Learned estimates of DFT results (not calculations):

ML-r2SCAN meta-GGA predicts that CrSrO₄ (#63) (at 300 K) has a Γ_4ph as a percentage of Γ_total for heat-carrying phonons of 23.7.